Surrogate-model predictions

ML-estimated hybrid DFT (HSE06) gives diffusion of interstitial N in monoclinic zirconium dioxide (charge state -1) a migration barrier of 2.15 eV.
surrogate hybrid DFT (HSE06) predicts that interstitial Li adjacent to F on the O site in polar orthorhombic hafnia in Pca21 has an E_bind (neutral pair from neutral constituents, isolated defects minus complex) of 0.84 eV.
ML-predicted hybrid DFT (HSE06) predicts that interstitial F adjacent to W on the Si site in 4H-silicon carbide in P63mc (remark: shallow levels aren't counted) has a (+/3+) CTL above the VBM of 0.04 eV.
ML-predicted hybrid DFT (HSE06) predicts that interstitial Mn adjacent to Na on the Al site in wurtzite aluminum nitride has an E_bind (neutral pair from neutral constituents, isolated defects minus complex) of 5.57 eV.
ML-hybrid DFT (HSE06) gives interstitial Co adjacent to a substitutional S atom in silicon-I an E_bind (S_Si⁰ + Co_i⁰ -> (S_Si–Co_i)⁰, isolated defects minus complex) of 0.98 eV.
ML-predicted hybrid DFT (HSE06) gives Re on the Si site adjacent to Hf on the Si site in α-quartz silica in P3221 an E_bind (Hf_Si⁰ + Re_Si⁻ -> (Hf_Si–Re_Si)⁻, isolated defects minus complex) of 0.74 eV.
estimated hybrid DFT (HSE06) predicts that interstitial Ga next to interstitial Ni in wurtzite GaN in P63mc has an E_bind (Ga_i³⁺ + Ni_i⁺ -> (Ga_i–Ni_i)⁴⁺, isolated defects minus complex) of -1.31 eV.
ML-hybrid DFT (HSE06) predicts that interstitial H adjacent to Na on the Al site in alpha-aluminum oxide (remark: shallow levels aren't counted) has a (+/2+) CTL above the VBM of 0.28 eV.
estimated DFT (r2SCAN) gives La migration by the interstitial mechanism in LiTaO3 in R3c (rhombohedral, charge +3) a migration barrier of 2.48 eV.
surrogate hybrid DFT (HSE06) predicts that a vacant N site adjacent to Li on the B site in c-boron nitride (remark: shallow levels aren't counted) has a (0/+) CTL above the VBM of 1.31 eV.
ML-estimated hybrid DFT (HSE06) predicts that Y on the Hf site adjacent to As on the O site in HZO in Pc (ordered mixed crystal) has an E_bind (As_O⁺ + Y_Hf⁻ -> (As_O–Y_Hf)⁰, isolated defects minus complex) of 0.34 eV.
ML-DFT (r2SCAN) predicts that diffusion of interstitial W in rutile titanium dioxide (charge state +2) has a migration barrier of 1.95 eV.
ML-predicted hybrid DFT (HSE06) gives P on the W site adjacent to P on the W site in 2H-tungsten diselenide an E_bind (neutral pair from neutral constituents, isolated defects minus complex) of 0.76 eV.
ML-hybrid DFT (HSE06) predicts that La on In's site next to Nb on In's site in zinc-blende InP in F-43m has an E_bind (Fermi level in the middle of the gap, isolated defects minus complex) of 0.1 eV.